Estimates from a network trained on simulations for real and hypothetical materials (not calculations):

When NiB on an AlGaAs2(110) substrate is calculated with ML-r2SCAN with HSE06 band edges (remark: this method failed a lab check), the barrier height ΦBn is 0.8 eV.

When TiOs on AlN(10-10) is calculated with ML-r2SCAN with HSE06 band edges (remark: this method failed a lab check), the barrier height ΦBn is 2.5 eV.